Properties predicted by machine learning for materials that may not exist (not calculations).

ZrSn15O32 (Fmmm), (100) surface, from the bulk band edges / ML-DFT-HSE06 / ionization energy 8.9 eV
PdC4ONH7Cl(110) (C2/m), from the bulk band edges / ML-r2SCAN+rVV10 / ionization energy 6.0 eV
Na3WF7(010) (Cm), from the bulk band edges / ML-r2SCAN+U / ionization energy 5.4 eV
BaLi2S2(210) (Pnma), from the bulk band edges / ML-DFT-HSE06 / ionization energy 5.2 eV
Ag2Ca2TeO6(001) (C2/m), from the bulk band edges / ML-DFT-HSE06 / ionization energy 4.4 eV
CsMgF3 (P63/mmc), (11-22) surface, from the bulk band edges / ML-DFT-HSE06 / ionization energy 9.3 eV
Y2ScCrS6(010) (P21/c), from the bulk band edges / ML-DFT-r2SCAN / ionization energy 6.1 eV
BiFeS3(11-20) (R3c), from the bulk band edges / ML-DFT-HSE06 / ionization energy 6.4 eV
Mg3N2(111) (Amm2), from the bulk band edges / ML-DFT-r2SCAN / ionization energy 3.6 eV
Ni3Mo2O8(TeO3) (P-1), (001) face, from the bulk band edges / ML-r2SCAN+U / ionization energy 7.2 eV
Ba4SrCa4MnTe10(010) (Pc), from the bulk band edges / ML-r2SCAN+rVV10 / ionization energy 4.7 eV
RbNbOBr2Cl2 (C2), (001) surface, from the bulk band edges / ML-DFT-r2SCAN / ionization energy 7.2 eV
K2LiNdO3(100) (P21/c), from the bulk band edges / ML-DFT-r2SCAN (remark: 4f levels left out) / ionization energy 2.9 eV
BaBi4O7(10-11) (P63/m), from the bulk band edges / ML-r2SCAN+U / ionization energy 5.1 eV
YNbO4 (P2/c), (11-1) surface, from the bulk band edges / ML-DFT-r2SCAN / ionization energy 7.4 eV
Pr3FeO7(101) (Cmcm), from the bulk band edges / ML-DFT-HSE06 (remark: 4f levels left out) / ionization energy 6.5 eV
Cs2MnWN4 (Cmc21), (100) surface, from the bulk band edges / ML-DFT-r2SCAN / ionization energy 1.8 eV
ZnBe3O4(114) (I-42m), from the bulk band edges / ML-DFT-HSE06 / ionization energy 7.5 eV
ZnCuScTe3(130) (Cmcm), from the bulk band edges / ML-r2SCAN+rVV10 / ionization energy 4.6 eV
W2MoO6(012) (P-1), from the bulk band edges / ML-DFT-HSE06 / ionization energy 5.2 eV
Ca2Si(001) (Pnma), from the bulk band edges / ML-DFT-HSE06 / ionization energy 2.7 eV
YLa5N6 (C2/m), (10-1) surface, from the bulk band edges / ML-DFT-HSE06 / ionization energy 3.2 eV
NaLaMgWO6(001) (P21/m), from the bulk band edges / ML-DFT-HSE06 / ionization energy 6.3 eV
Li2Al5GaO10 (R3), (2-1-13) surface, from the bulk band edges / ML-DFT-HSE06 / ionization energy 8.1 eV
Pr2(CN2)3 (C2/m), (113) surface, from the bulk band edges / ML-DFT-HSE06 (remark: 4f levels left out) / ionization energy 6.0 eV
Bi3W2SbO12 (P1), (110) surface, from the bulk band edges / ML-DFT-r2SCAN / ionization energy 5.9 eV
K4Rb6MnMo3Cl24(001) (C2/m), from the bulk band edges / ML-DFT-HSE06 / ionization energy 6.0 eV
Pb3O(OH)2I2 (C2/m), (001) surface, from the bulk band edges / ML-DFT-r2SCAN / ionization energy 6.3 eV
C32H32CuN2O10(010) (P-1), from the bulk band edges / ML-DFT-r2SCAN / ionization energy 5.1 eV
SrSe(011) (Pnma), from the bulk band edges / ML-r2SCAN+rVV10 / ionization energy 4.5 eV
CsAgO(101) (Pnma), from the bulk band edges / ML-DFT-HSE06 / ionization energy 3.5 eV
Al2SiS (I-42d), (001) surface, from the bulk band edges / ML-DFT-r2SCAN / ionization energy 5.7 eV